## Al1 Lu1 S3 (space group P-3m1, #164), Cu_Lu
ML-hybrid DFT (HSE06) results
remark: further charges may be stable
(0/+1) CTL above the VBM: 0.06 eV

## As1 Be1 Ga1 Se1(11-20) slab (space group P3m1, #156)
ML-DFT (r2SCAN) results
ionization potential (IP): 5.51 eV

## P-3m1 Sc2C(01-11) on I4/mmm Ba2SnO4(001)
ML-r2SCAN+rVV10 with HSE06 band edges results
remark: this method failed a lab check
n-type SBH: 0.13 eV

## film of ZrZn on ZnO(000-1)
ML-r2SCAN with HSE06 band edges results
remark: this method failed a lab check
n-type SBH: 0.04 eV

## Br1 In1(010) slab (space group Cmcm, #63)
ML-r2SCAN+rVV10 results
surface energy σ: 0.20 J m⁻²

## interface of PbTiO3 with AgTa0.75Nb0.25O3, coherently strained to (001)-oriented PrScO3
an ML model of a dielectric-dependent hybrid+SOC results
remark: this method failed a lab check
CBO (AgTa0.75Nb0.25O3 − PbTiO3): 0.08 eV

## MgF3 (space group Pnma)
ML-hybrid DFT (HSE06) results
estimated band-gap energy: 4.33 eV

## Cl1 H1 Li2 O1(101) slab (space group Pnma, #62)
ML-DFT (r2SCAN) results
surface energy σ: 0.30 J m⁻²